Read every value below as a machine-learned estimate of what the stated method would give, not as a calculation or measurement. Some random noise has been added.

Here the defect-pair binding energy for the Cu_Hf substitutional defect and the Hf vacancy side by side in HfZrO4 (remark: all defects neutral) is given by ML-estimated HSE06 as -0.3 eV.
If ML-estimated HSE06 is used for O at an interstitial site next to N on a host lattice site in Ge (remark: all defects neutral), the resulting pair binding energy is 1.3 eV.
The entry for the Sn(100)/Fe2P-type Pd2Si(11-21) boundary decorated with F at a dose of 9.4e14 cm^-2 (remark: not checked against measurements) records the ML-estimated r2SCAN relaxed separation work (lower of the values for leaving the impurity on the film or on the substrate) as 0.93 J/m².
Our ML-estimated HSE06 estimate of the complex binding energy (sum of the two neutral formation energies minus that of the neutral pair) for a pair of adjacent defects in MoS2 (P63/mmc) comprising an interstitial Zn atom and one Te atom in place of a host S atom is 0.1 eV.
System: an interface holding 8.1 Zr atoms per square nanometre between Pd(111) and polar orthorhombic hafnia-type ZrO2(110) (remark: not checked against measurements); functional: ML-estimated r2SCAN; separation energy per unit area (after relaxation, impurity kept on the side that minimizes the energy): 1.6 J/m².
The ML-estimated HSE06 functional places the pair binding strength (energy by which the neutral pair lies below its separate neutral constituents) for the Pt interstitial and La at a site normally held by Ge side by side in germanium at 2.12 eV.
Question: For the V_Ge defect in the first coordination shell of substitutional Ta on the Ge site in SiGe, ordered as zinc blende (the real alloy is random), what is the neutral-state binding energy in ML-estimated HSE06? Answer: 2.7 eV.
Evaluating the pair binding energy (neutral charge states, negative if unbound) for the first-neighbour pair formed by one C atom in place of a host N atom and Cr occupying one B site in cubic BN with ML-estimated HSE06 gives 1.80 eV.
The ML-estimated HSE06 pair binding energy (energy of the isolated neutral defects minus that of the neutral pair) for the 1NN complex of a single Al adatom with Si on the W sublattice in monolayer WS2 is about 3.2 eV.
The predicted neutral-pair binding energy (positive when the pair is more stable than its separate neutral parts) for a pair of adjacent defects in monoclinic HfO2 comprising the P-on-O substitution and substitutional S on the O site, using ML-estimated HSE06, is 0.87 eV.
For the B-on-Ge substitution at an interface site in the Ir2Si/Ge(111) stack (remark: an idealized interface), ML-estimated r2SCAN gives the segregation energy as -0.5 eV.
In the ML-estimated HSE06 description of a pair of adjacent defects in rock-salt MgO comprising C on the Mg sublattice and one Co atom in an interstitial position, the defect-pair binding energy (all species neutral, positive for attraction) is 7.0 eV.
Within the ML-estimated HSE06 approximation, the attachment energy (one extra neutral interstitial joining a neutral cluster, positive if bound) for interstitial H bound to a single BeV defect in silicon takes the value 2.7 eV.
Entry for the P_Si substitutional defect placed at the Ta2Co-on-Si(001) interface (remark: an idealized interface): ML-estimated r2SCAN best-site segregation energy = -0.87 eV.
Checked the ML-estimated HSE06 association energy (energy released on pairing, with all species neutral) for a complex of Na at an interstitial site and substitutional Sn on the Si site at nearest-neighbour separation in SiGe (F-43m) and got 0.4 eV.
In the ML-estimated r2SCAN description of an overlayer of Sn(100) on C-ended tungsten carbide-type WC(0001) with S at 12.5 atoms per nm² at the buried interface (remark: not checked against measurements), the interfacial work of separation (both surfaces relaxed, impurity retained by the one that binds it more strongly) is about 0.2 J/m².
Going by ML-estimated HSE06, the interstitial detachment energy (cost of moving the added interstitial far from the cluster, all species neutral) for the complex formed when N at an interstitial site joins a vacancy whose nearest neighbours include three C in Ge (Fd-3m) should be 3.39 eV.
